Neural-network predictions for materials that may not exist (not simulated directly)

With ML-r²SCAN on a learned potential's paths, we obtain for Ga vacancy (V_Ga) diffusion in hexagonal Ga2Nb [P6_222] (path: the easiest) an E_m of 0.44 eV.
Calculations on N migration by the vacancy mechanism in N [Im-3m] (path: the easiest) with ML-r²SCAN on a learned potential's paths yield an E_m of 0.45 eV.
With ML-HSE06 on a learned potential's paths, we obtain for Ag vacancy (V_Ag) diffusion in tetragonal AlMg2AgSe4 [I-42m] (ion charge: 1, path: the easiest) an E_m of 1.21 eV.
Calculations on vanadium vacancy (Vac_V) diffusion in cubic V [Im-3m] (path: the easiest) with ML-r²SCAN on a learned potential's paths yield an E_m of 0.50 eV.
Calculations on O vacancy (V_O) diffusion in orthorhombic Al2SrO4 [Pnma] (ion charge: -2, path: the easiest) with ML-r²SCAN on a learned potential's paths yield an E_m of 0.81 eV.
Calculations on B migration by the vacancy mechanism in B7AsP6 [P3m1] (charge: 3, path: the easiest) with ML-HSE06 on a learned potential's paths yield an E_m of 3.29 eV.
With ML-HSE06 on a learned potential's paths, we obtain for S vacancy (V_S) diffusion in orthorhombic MgK2S2 [Ibam] (ion charge: -2, path: the easiest) an E_m of 0.88 eV.
With ML-r²SCAN on a learned potential's paths, we obtain for Nb vacancy (V_Nb) diffusion in trigonal Nb2C [P-3m1] (path: the easiest) an E_m of 2.55 eV.
Calculations on Zn migration by the interstitial mechanism in Li2MgZnN2 [I-42d] (charge: 2, path: the easiest) with ML-r²SCAN on a learned potential's paths yield an E_m of 0.50 eV.
With ML-r²SCAN on a learned potential's paths, we obtain for O vacancy (V_O) diffusion in monoclinic NbGaO4 [C2/m] (ion charge: -2, path: the easiest) an E_m of 0.76 eV.
With ML-HSE06 on a learned potential's paths, we obtain for interstitial Y (Y_i) diffusion in orthorhombic ZrY2Se5 [Pnma] (ion charge: 3, path: the easiest) an E_m of 1.45 eV.
With ML-r²SCAN on a learned potential's paths, we obtain for S vacancy (Vac_S) diffusion in rhombohedral V4PS8 [R3m] (path: the easiest) an E_m of 1.07 eV.
Calculations on Cu vacancy (V_Cu) diffusion in tetragonal ZnCdCu4Ge2Te8 [I4/mmm] (ion charge: 1, path: the easiest) with ML-HSE06 on a learned potential's paths yield an E_m of 0.85 eV.
With ML-HSE06 on a learned potential's paths, we obtain for interstitial Y (Y_i) diffusion in cubic ScY3O6 [Ia-3] (ion charge: 3, path: the easiest) an E_m of 1.49 eV.
With ML-HSE06 on a learned potential's paths, we obtain for Al vacancy (V_Al) diffusion in monoclinic AlBaBO4 [C2/m] (ion charge: 2, path: the easiest) an E_m of 1.50 eV.
Calculations on Mg vacancy (V_Mg) diffusion in hexagonal SnPtMg [P-62m] (path: the easiest) with ML-r²SCAN on a learned potential's paths yield an E_m of 1.49 eV.
With ML-HSE06 on a learned potential's paths, we obtain for Sr migration by the vacancy mechanism in Ba3SrGe2O8 [P-3m1] (charge: 1, path: the easiest) an E_m of 1.50 eV.
With ML-r²SCAN on a learned potential's paths, we obtain for Cu vacancy (V_Cu) diffusion in tetragonal Cu5S6N4 [P4_2/nnm] (path: the easiest) an E_m of 0.69 eV.
With ML-r²SCAN on a learned potential's paths, we obtain for Al migration by the vacancy mechanism in Cu5Al8 [I-43m] (path: the easiest) an E_m of 0.54 eV.
With ML-r²SCAN on a learned potential's paths, we obtain for Te vacancy (V_Te) diffusion in monoclinic Mg3Te2S [Cc] (ion charge: 2, path: the easiest) an E_m of 1.13 eV.
With ML-r²SCAN on a learned potential's paths, we obtain for Pd vacancy (V_Pd) diffusion in cubic Pd2MgSb [Fm-3m] (path: the easiest) an E_m of 0.66 eV.
Calculations on Pd migration by the vacancy mechanism in NPd2 [Pnma] (path: the easiest) with ML-r²SCAN on a learned potential's paths yield an E_m of 0.87 eV.
With ML-HSE06 on a learned potential's paths, we obtain for K vacancy (V_K) diffusion in orthorhombic RuK2Sb [Cmcm] (ion charge: 1, path: the easiest) an E_m of 0.22 eV.
With ML-HSE06 on a learned potential's paths, we obtain for In migration by the vacancy mechanism in La2ScInO6 [P21/c] (charge: 2, path: the easiest) an E_m of 2.71 eV.
With ML-r²SCAN+U on a learned potential's paths, we obtain for O vacancy (V_O) diffusion in monoclinic CoCuBi2O6 [C2/m] (ion charge: -2, path: the easiest) an E_m of 0.80 eV.
With ML-HSE06 on a learned potential's paths, we obtain for O vacancy (V_O) diffusion in cubic GaLuSi2O7 [Fd-3m] (ion charge: -2, path: the easiest) an E_m of 1.03 eV.
Calculations on Y migration by the vacancy mechanism in Y2O3 [P-3m1] (charge: 3, path: the easiest) with ML-r²SCAN on a learned potential's paths yield an E_m of 2.43 eV.
With ML-r²SCAN on a learned potential's paths, we obtain for Al vacancy (V_Al) diffusion in rhombohedral Al4Ge3 [R-3m] (ion charge: 3, path: the easiest) an E_m of 0.49 eV.
Calculations on Sr migration by the vacancy mechanism in Sr2MnO4 [I4/mmm] (charge: 2, path: the easiest) with ML-r²SCAN+U on a learned potential's paths yield an E_m of 2.32 eV.
With ML-r²SCAN on a learned potential's paths, we obtain for O vacancy (V_O) diffusion in orthorhombic CuSr2O3 [Immm] (ion charge: -2, path: the easiest) an E_m of 1.16 eV.
With ML-r²SCAN on a learned potential's paths, we obtain for interstitial Rh (Rh_i) diffusion in monoclinic Rh4Ni5Fe [C2/m] (path: the easiest) an E_m of 0.58 eV.
With ML-r²SCAN+U on a learned potential's paths, we obtain for P vacancy (V_P) diffusion in monoclinic Cu3CrP4O16 [Pm] (ion charge: 2, path: the easiest) an E_m of 1.95 eV.